Surrogate-model predictions

According to ML-estimated DFT-HSE06, the complex formed by a cadmium-for-silicon substitution and an aluminum-for-silicon substitution in low quartz (silicon(IV) oxide) (remark: shallow levels aren't counted) has a transition level above valence band (+1/0) of 0.58 eV.

According to ML-predicted DFT-HSE06, the complex formed by an antimony-for-silicon substitution and hafnium on the oxygen site in hafnon (hafnium(IV) silicate) (remark: shallow levels aren't counted) has a transition level above valence band (+3/+1) of 3.67 eV.

At the surrogate DFT-HSE06 level, the complex formed by an oxygen interstitial and a magnesium-for-hafnium substitution in polar orthorhombic hafnium(IV) oxide (Pca2₁) (remark: shallow levels aren't counted) shows a transition level above valence band (0/-2) of 1.66 eV.

According to estimated DFT-HSE06, the complex formed by an antimony-for-aluminum substitution and a chlorine-for-nitrogen substitution in wurtzite aluminium nitride (remark: shallow levels aren't counted) has a transition level above valence band (+1/0) of 4.14 eV.